Estimated by a model fitted to DFT

- 4H-SiC, Fe at an interstitial site immediately neighbouring Zr at a site normally held by Si: surrogate HSE06 (remark: shallow levels aren't counted) (+2/+1) level measured from the valence band maximum 0.5 eV
- alpha-quartz SiO2 in P3221, Be on the Si sublattice and Ge at a site normally held by Si side by side: ML-HSE06 binding energy at E_F = the valence band's top 0.29 eV
- monoclinic HfO2 in P21/c, Ag_Hf-In_Hf complex: estimated HSE06 binding energy associated with Ag_Hf(+1) + In_Hf(0) → Ag_Hf–In_Hf(+1) 0.65 eV
- alpha-Al2O3 in R-3c, interstitial H paired with an extra, interstitial Mn atom: surrogate HSE06 energy gain upon H_i(-1) + Mn_i(0) → H_i–Mn_i(-1) 0.76 eV
- wurtzite GaN in P63mc, Zr substituting for Ga beside a Re atom occupying a Ga site: surrogate HSE06 stabilization energy of the pair in Re_Ga(-1) + Zr_Ga(+1) → Re_Ga–Zr_Ga(0) 0.76 eV